Rough figures, taken from calculations and perturbed at random

Task: estimate the approximate DFT-HSE06 result for the Mg-vacancy pair (Mg_Ga–V_Ga) in alpha-GaN (remark: the host may rearrange around Mg_Ga–v_Ga(+1); Mg_Ga–v_Ga can rearrange into a lower defect).
Answer: binding energy (positive if they attract) (Mg_Ga(0) + v_Ga(+1) → Mg_Ga–v_Ga(+1)) 1.58 eV